A fitted model's guesses for known or invented materials

Within ML-DFT-r2SCAN, HfZrAl6 (space group P4/mmm) is found to have a total density of states (TDOS) at EF of 0.329 per eV per atom. tetragonal Ag4UO5 (space group I4/m) (temp. 300 K) was studied in ML-DFT-r2SCAN, where its heat-capacity-weighted phonon–phonon linewidth in per cent of frequency equals 6.98. orthorhombic PbVO2(SO3)F (space group Pbca) was studied in ML-DFT-r2SCAN, where its c-axis hole effective mass equals 8.6 m₀. Within ML-r2SCAN+U shifted to the HSE06 gap, monoclinic NiP2TeO8 (space group P2_1/m) is found to have an optical absorption edge at 1 μm⁻¹ (direct transitions only) of 5.01 eV.